Estimates, from a fitted model

Columns: ML-estimated formation enthalpy [eV/atom]; ML-estimated Debye characteristic temperature [K]; ML-estimated bulk modulus [GPa]; ML-estimated atomic volume [Å³ per atom]
AgPO2F2 -2.1, 227, 32, 13.9
Hf3Si -0.60, 270, 130, 19.6
Co3Cr 0.04, 558, 200, 10.9
La2Cl3 -2.2, 213, 37, 29
Co2Ca -0.04, 317, 90, 16.1
AsNO -0.47, 344, 39, 14.9
orthorhombic ZnKCl3 (Pnma) -1.8, 203, 18, 26
EuOF -3.8, 358, 130, 13.8
cubic Zn0.3Be0.7Se (F-43m) -0.9, 376, 79, 18.6
ErAsO3 -2.7, 340, 100, 13.9
Pt3Pr -0.8, 242, 170, 17.7
Fe2GeO5 -1.8, 540, 160, 11.1
MnDy2 -0.06, 181, 45, 26
Zr3Pd2 (R-3) -0.59, 212, 130, 19.6
Hf3O (R-3c) -1.5, 269, 160, 17.0
ZnI1.97S0.03O6 -0.69, 226, 25, 14.8